The following values are all machine-learning estimates of the named functional's results, rather than calculations or measurements. Some random noise has been added.

The table lists the ML-estimated r2SCAN relaxed separation work for the CoAl(110)/Mo-ended A15-type Mo3Si(001) junction incorporating B at an areal density of 9.1 nm^-2 (remark: not checked against measurements) as 3.51 J/m2.
For the Pd(001)-on-rutile-type TiO2(110) interface carrying 1.0e15 N atoms per square centimetre (remark: this method failed a lab check: a work of adhesion's change between two substrates), ML-estimated r2SCAN+rVV10 gives the impurity-modified work of separation as about 0.41 J/m².
The interfacial work of separation (both surfaces relaxed, impurity retained by the one that binds it more strongly) obtained with ML-estimated r2SCAN+rVV10 for the Sb(0001)-on-C40-type TaSi2(10-11) interface carrying an amount of Si equivalent to 0.80 ML (remark: this method has passed no lab check, and failed one on pairs that react) is 0.91 J/m².
Result for Nb(110) on NaCl(110) (rock salt structure) with N at a coverage of 2/3 ML where the two meet (remark: this method failed a lab check: a work of adhesion's change between two substrates), ML-estimated r2SCAN+rVV10 level, work of separation: about 1.0 J/m².
In the ML-estimated r2SCAN description of γ-LiAlO2-type LiAlO2(100) coated with NiAl(110), with 5.5 atoms/nm² of B at the boundary (remark: not checked against measurements), the relaxed adhesion energy (work per area to split the interface, minimized over which surface keeps the impurity) is 0.18 J/m2.
With exchange and correlation described by ML-estimated r2SCAN+rVV10, the relaxed work of separation for Pb(001) deposited over H at 0.60 monolayer coverage on YF3(001) (β-YF3 structure) (remark: this method failed a lab check: a work of adhesion's change between two substrates) is 0.3 J/m2.
